{"compound": "SrIn2O4", "space_group": "P2_1/m, no. 11", "system": "missing In atom", "method": "ML-r2SCAN with HSE06 band edges", "remark": "further charges may be stable", "transition level ε(+1/0) measured from the VBM [eV]": 1.05}
{"compound": "Sn0.03125Ge0.96875–In0.375Ga0.625As0.3125P0.6875 heterointerface, (110) orientation, at the in-plane lattice constant of Ge", "method": "ML-HSE06 + spin-orbit coupling", "remark": "this method failed a lab check", "ΔE_v (first layer relative to the second layer) [eV]": 0.88}
{"compound": "MnPd3Cd4", "space_group": "P-3m1, no. 164", "system": "(0001) face", "method": "ML-BEEF-vdW, on RPBE's structures", "CO adsorption energy (BEEF-vdW) [eV]": -0.44}
{"compound": "Ce3In5", "space_group": "Cmcm, no. 63", "system": "neutral missing In atom, under indium-rich conditions", "method": "ML-r²SCAN", "formation enthalpy [eV]": 1.45}
{"compound": "MgRu2Se5", "space_group": "Cmc2_1, no. 36", "method": "ML-HSE06", "estimated VBM–CBM gap [eV]": 1.01}
{"compound": "ordered ZnIn0.75Al0.25", "space_group": "P4_332, no. 212", "method": "ML-r²SCAN", "K_0 [GPa]": 62}
{"compound": "BaLuGaO4", "space_group": "P2_12_12_1, no. 19", "system": "antisite Ga on the Lu sublattice", "method": "ML-r2SCAN with HSE06 band edges", "remark": "further charges may be stable", "transition level ε(+1/0) measured from the VBM [eV]": 0.81}
{"compound": "Cmce LaOS(110) on I41/a CaZnF4(112)", "method": "ML-r2SCAN+rVV10 with HSE06 band edges", "ΔE_v (film relative to the substrate) [eV]": 5.65}
{"compound": "ZrGa4Mg", "space_group": "F-43m, no. 216", "method": "ML-PBEsol", "estimated VBM–CBM gap [eV]": 0.00}
{"compound": "NbAl3 on In2AsP(001)", "method": "ML-r²SCAN", "interfacial energy σ [J/m2]": 1.07}
{"compound": "Tl2SeO4", "space_group": "Pnma, no. 62", "system": "Zn replacing Tl", "method": "ML-HSE06", "remark": "further charges may be stable", "transition level ε(0/-1) measured from the VBM [eV]": 2.74}
{"compound": "Zr2Si7", "space_group": "C2/m", "method": "ML-r²SCAN", "K_0 [GPa]": 119}